Learned estimates of DFT results (not simulated directly):

We ran ML-r2SCAN+rVV10 with HSE06 band edges on Mo_Mg in monoclinic ordered Mg0.5Cd0.5Te0.25Se0.75 (space group C2) (in the growth limit that most favours this defect) (remark: further charges may be stable) and found that its formation energy in the 0 charge state with the Fermi level at the valence band maximum is 2.15 eV.
We ran ML-r2SCAN on monoclinic CuAu11Sr (space group C2/m) and found that its ε2^inter(1.25 eV) is 27.1.